Machine-learning estimates, not calculations

Calculations on Pm-3m TbZn(111) on P3121 AlAsO4(0001) with estimated r2SCAN+rVV10 (remark: this method failed a lab check: work of separation) yield a work of separation of 3.57 J/m².